K3Tb2I9 [No. 167] (at 300 K) was studied in ML-r2SCAN+rVV10, where its phonon thermal diffusivity equals 0.280 mm²/s.
Within ML-r2SCAN+rVV10, SrAg2SiSe2S2 [No. 4] (at 300 K) is found to have a phonon thermal diffusivity of 0.358 mm²/s.